* SSn in P213, no. 198, interstitial Fe: an ML model of the study of a defect (r²SCAN+rVV10, against HSE06's band edges) (remark: further charges may be stable) defect's formation energy in mid-gap, under the growth that favours it 1.98 eV
* C6H5ClIN in P212121, no. 19, Se incorporated on the Cl sublattice, in the growth that favours it most: ML-r²SCAN+rVV10 with HSE06 band edges (remark: further charges may be stable) formation energy with Fermi level in mid gap 1.14 eV
* Mg3HfZr2N6 in C2/m, Sm on Mg's site, in the growth that favours it most: ML-r²SCAN with HSE06 band edges (remark: further charges may be stable) formation energy with Fermi level in mid gap -0.22 eV
* OsTe2 in Pnnm, no. 58, N incorporated on the Te sublattice, in the growth that favours it most: ML-r²SCAN with HSE06 band edges (remark: further charges may be stable) formation energy with Fermi level in mid gap 5.07 eV
* CaB4O7 in Pmn21, Br on O's site, in the growth that favours it most: ML-r²SCAN with HSE06 band edges (remark: further charges may be stable) formation energy with Fermi level in mid gap 4.52 eV
* Hf7O16Si in P1, no. 1, interstitial Ru: an ML model of the study of a defect (r²SCAN, against HSE06's band edges) (remark: further charges may be stable) defect's formation energy in mid-gap, under the growth that favours it 3.81 eV
* Rb3S3Zr in C2/m, no. 12, Zr-site vacancy, in the growth that favours it most: ML-r²SCAN with HSE06 band edges (remark: further charges may be stable) formation energy with Fermi level in mid gap 1.11 eV
* Se2W in P63/mmc, no. 194, interstitial Ba: an ML model of the study of a defect (r²SCAN+rVV10, against HSE06's band edges) (remark: further charges may be stable) defect's formation energy in mid-gap, under the growth that favours it 5.55 eV
* AsIn2NaS2 in I-4m2, no. 119, Mn incorporated on the In sublattice, in the growth that favours it most: ML-r²SCAN+rVV10 with HSE06 band edges (remark: further charges may be stable) formation energy with Fermi level in mid gap 0.72 eV
* Al3Ca3Ge2NbO14 in P321, no. 150, Pr incorporated on the Ca sublattice, in the growth that favours it most: ML-r²SCAN with HSE06 band edges (remark: further charges may be stable) formation energy with Fermi level in mid gap -0.79 eV
* BaNb2O6 in Pbam, no. 55, Cl incorporated on the O sublattice, in the growth that favours it most: ML-r²SCAN with HSE06 band edges (remark: further charges may be stable) formation energy with Fermi level in mid gap 0.84 eV
* As4Fe in C2221, no. 20, Se incorporated on the As sublattice, in the growth that favours it most: ML-r²SCAN with HSE06 band edges (remark: further charges may be stable) formation energy with Fermi level in mid gap 0.61 eV
* BiCuO8W2 in P-1, no. 2, W-site vacancy, in the growth that favours it most: ML-r²SCAN with HSE06 band edges (remark: further charges may be stable) formation energy with Fermi level in mid gap 1.04 eV
* CaGeLi2O4 in I-42m, no. 121, Eu incorporated on the Ca sublattice, in the growth that favours it most: ML-r²SCAN with HSE06 band edges (remark: further charges may be stable) formation energy with Fermi level in mid gap -0.11 eV
* scheelite-type ErO4V, interstitial Cl: an ML model of the study of a defect (r²SCAN, against HSE06's band edges) (remark: further charges may be stable) defect's formation energy in mid-gap, under the growth that favours it 5.58 eV
* Ga2O12Se3 in Pbcn, no. 60, Si incorporated on the Ga sublattice, in the growth that favours it most: ML-r²SCAN with HSE06 band edges (remark: further charges may be stable) formation energy with Fermi level in mid gap 1.49 eV